Surrogate-model predictions

Ni3Sn4(20-1) [C2/m] deposited on Ti(10-10) [P63/mmc] by estimated r²SCAN+rVV10 → ideal work of separation 3.52 J/m2